Estimates for ideal, clean interfaces

Ti6Ge5 (010) [Ibam]/ZrMo2 (110) [Fd-3m] stack
functional: ML-r²SCAN+rVV10
work of separation: 4.69 J/m²

LaRu2 (100) [Fd-3m]/Pt2Si (112) [I4/mmm] stack
functional: ML-r²SCAN+rVV10
work of separation: 3.24 J/m²

TlBiS2 (10-14) [R-3m]/TiO2 (101) [P42/mnm] stack
functional: ML-r²SCAN+rVV10
work of separation: 0.78 J/m²

YZn (100) [Pm-3m]/LaOS (110) [Cmce] stack
functional: ML-r²SCAN+rVV10
remark: this method failed a lab check: work of separation
work of separation: 2.97 J/m²

Ti3AlC2 (0001) [P63/mmc]/Zn2V2O7 (110) [C2/m] stack
functional: ML-r²SCAN+rVV10
remark: this method failed a lab check: work of separation
work of separation: 4.29 J/m²

BeSe (111)A [F-43m]/SrMg2N2 (0001) [P-3m1] stack
functional: ML-r²SCAN+rVV10
work of separation: 2.07 J/m²

Cu (111) [Fm-3m]/InS (010) [Pnnm] stack
functional: ML-r²SCAN+rVV10
remark: this method failed a lab check: work of separation
work of separation: 1.71 J/m²

TmAu (111) [Pm-3m]/BaAgSb (0001) [P63/mmc] stack
functional: ML-r²SCAN+rVV10
remark: this method failed a lab check: work of separation
work of separation: 1.21 J/m²